ML estimates (not first-principles results):

With ML-r2SCAN+rVV10, we obtain for a-Si0.88B0.12O0.776N0.776 (remark: a learned potential made the glass) a formation energy of -1.86 eV atom⁻¹. With ML-r2SCAN+rVV10, we obtain for orthorhombic KNa4SnBr4Cl3 (Cmc21) an average electron effective mass of 1.13 m0. Calculations on amorphous SiO2/HfO2 with an oxide layer of 75% Tl and 25% Ta with ML-r2SCAN (remark: a learned potential made the glass; this method failed a lab check; the HfO2 is largely crystalline) yield a Vth shift of -0.969 V. Calculations on rhombohedral KLuS2(0001) on top of tetragonal HfSiO4(110) with ML-r2SCAN+rVV10 (remark: this method failed a lab check) yield a work of separation of 0.19 J/m2.